# Surrogate-model predictions for known or invented materials (not calculations)

When Bi<sub>2</sub>MoO<sub>6</sub>(110)/hexagonal MoTe<sub>2</sub>(0001) is calculated with ML-r2SCAN+rVV10 (remark: this method failed a lab check), the separation work is 0.3 J/m².

When monoclinic Pd<sub>3</sub>Se<sub>4</sub> (C2/m) is calculated with ML-r²SCAN, the ΔE<sub>f</sub> is -0.3 eV atom⁻¹.

When Ti(0001) on Li3PO4(010) (lithiophosphate structure) is calculated with ML-r2SCAN+rVV10 with HSE06 band edges, the Φ<sub>Bn</sub> is 3.0 eV.

We ran ML-r²SCAN on monoclinic Gd<sub>3</sub>Si<sub>2</sub>O<sub>6</sub>Br<sub>5</sub> (C2/m) and found that its ΔE<sub>f</sub> is -2.9 eV atom⁻¹.

When the dilute limit of Se doping in A15 W is calculated with ML-r²SCAN, the impurity solution energy relative to its pure element is 2.7 eV.

We ran ML-r²SCAN on a neutral As vacancy in NaAsO2NH (R-3) (As-rich) and found that its energy of formation is 5.6 eV.

We ran ML-HSE06 + SOC on the junction between In<sub>0.6875</sub>Ga<sub>0.3125</sub>As<sub>0.8125</sub>P<sub>0.1875</sub> and HgCdS (Hg fraction 0.625) on a (001) InP substrate (remark: this method failed a lab check) and found that its VBO (first layer relative to the second layer) is 0.7 eV.

We ran ML-r2SCAN+rVV10 with HSE06 band edges on Al(100)/PdSe<sub>2</sub> monolayer (remark: this method failed a lab check) and found that its Φ<sub>Bn</sub> is 1.1 eV.

When tetragonal Al<sub>8</sub>NiGe(201) surface (P4/mmm) is calculated with ML-r²SCAN, the surface energy per unit area is 0.9 J/m².

We ran ML-r2SCAN with HSE06 band edges on TaSn<sub>2</sub> on an AlAs(001) substrate (remark: this method failed a lab check) and found that its Φ<sub>Bn</sub> is 1.0 eV.

We ran an ML model of a dielectric-dependent hybrid + SOC on the junction between SrZr<sub>0.5</sub>Ti<sub>0.5</sub>O<sub>3</sub> and CaZr<sub>0.75</sub>Ti<sub>0.25</sub>O<sub>3</sub> on a (001) PbSnO<sub>3</sub> substrate (remark: this method failed a lab check) and found that its VBO (first layer relative to the second layer) is 0.1 eV.

When TaC(100)/LaBO<sub>3</sub>(101) is calculated with ML-r2SCAN+rVV10 with HSE06 band edges (remark: this method failed a lab check), the Φ<sub>Bn</sub> is 2.4 eV.

When amorphous Si84B10Ba6 oxynitride with 59% N is calculated with ML-r2SCAN with HSE06's shift (remark: a learned potential made the glass; this method failed a lab check), the estimated E<sub>g</sub> (Tauc) is 4.8 eV.

We ran an ML model of a dielectric-dependent hybrid + SOC on the junction between AgNbO<sub>3</sub> and LaAlO<sub>3</sub> on a (001) NaTa<sub>0.75</sub>Nb<sub>0.25</sub>O<sub>3</sub> substrate (remark: this method failed a lab check) and found that its VBO (first layer relative to the second layer) is 1.0 eV.

We ran ML-HSE06 on Al2MnSbO6 (P1) and found that its high-frequency dielectric constant ε<sub>∞</sub> is 3.9.

When hexagonal Sn<sub>2</sub>CuPd<sub>6</sub> (P6<sub>3</sub>22) is calculated with ML-r²SCAN, the ω<sub>p</sub> is 5.1 eV.

When a crystalline NbTa/a-Al<sub>2</sub>O<sub>3</sub> stack, interfacial oxygen 4.5 nm⁻² is calculated with ML-r²SCAN (remark: a learned potential made the glass), the work of adhesion W<sub>ad</sub> for rigid separation is 2.2 J/m².

When MgO(100)/Al<sub>5</sub>C<sub>3</sub>N(0001) is calculated with ML-r2SCAN+rVV10 (remark: this method failed a lab check), the separation work is 1.0 J/m².

When the (10-11) surface of SrCa3(PO4)2(SO4) (P-3) is calculated with ML-r2SCAN+rVV10, the ionization energy is 6.0 eV.

When N in Ta at 400 K is calculated with ML-r²SCAN, the GB segregation free energy is -1.3 eV.

When hydrogen in an interstitial position (H<sub>i</sub>) in tetragonal Ga<sub>2</sub>ZnS<sub>4</sub> (I-42m) is calculated with an ML model of the study of a defect (r2SCAN+rVV10, against HSE06's band edges) (remark: further charges may be stable), the defect formation enthalpy at mid-gap E<sub>F</sub> under the growth conditions most favourable to the defect is 1.5 eV.

When the (31-1) surface of Li2DyYTe4 (P2/m) is calculated with ML-r2SCAN+rVV10 (remark: 4f levels left out), the ionization energy is 5.1 eV.

We ran ML-r²SCAN on the P impurity in HCP Co at T = 550 K and found that its GB segregation free energy is -0.8 eV.

We ran ML-r²SCAN on a neutral zinc vacancy (V<sub>Zn</sub>) in monoclinic ZnF<sub>2</sub> (P2<sub>1</sub>/c) (Zn-rich) and found that its energy of formation is 8.9 eV.